Properties predicted by machine learning for real and hypothetical materials (not first-principles results):

ML-r2SCAN run on Zr [P6/mmm], In as a dilute alloying solute finished: solution energy referenced to the solute's elemental chemical potential = -0.9 eV
ML-HSE06 with spin–orbit coupling run on In0.375Al0.125Ga0.5As0.9375Sb0.0625/AlSb0.875As0.125 heterojunction on In0.75Al0.25As(001) (remark: this method failed a lab check) finished: conduction band offset ΔEc (positive if lower in In0.375Al0.125Ga0.5As0.9375Sb0.0625) = 0.9 eV
ML-r2SCAN+D3 run on amorphous As22Si18Ga6Se23Te31 (remark: a learned potential made the glass) finished: ΔEf = -0.1 eV/atom
ML-r2SCAN+rVV10 with HSE06 band edges run on P4/nmm TmOI(001)/F-43m InP(111)B interface (remark: 4f levels left out) finished: valence band offset ΔEv (positive if lower in InP) = -2.0 eV